Estimates, from a fitted model

Each compound, then its ML-estimated fundamental gap [electronvolts]
Ge₀.₉₈Sn₀.₀₂Se = 1.14
InS₉SbTb₄ (space group #41) = 2.14
Zn5Bi6O14 = 2.41
Cd₀.₁Zn₀.₉Se = 2.52
InAs₀.₈₄Sb₀.₁₆ = 0.24
Ga₂Sb₃Sc = 0.38
RbNbC₃N₃ = 3.63
Co₂S₃ = 0.52
Al₂HgRb₈S₁₂Sn₂ = 2.64
Cd(BO₃)₂ = 4.88
CsNb₃VCl₁₁ = 1.15
K₃Ga₃Si₇S₂₀ = 3.72
Li₂Si₂Hg₃Te₈ = 1.11
K₂NaCl₃ = 8.26
EuB2Se4 = 2.18
NaCdP = 1.07
Na₂.₂₅H₀.₇₅SmBr₆ = 4.60
In₀.₂₁Au₀.₇₉N = 1.03
Rb₂Ru₃S₃O₁₆ = 1.67
CoAgO₁.₇Si₀.₃ = 1.86
CsK2As = 0.90
B2MnGe2O7 = 4.33
SrLi(BSe₂)₃ = 2.73
Y₅Te₂O₁₂ = 3.91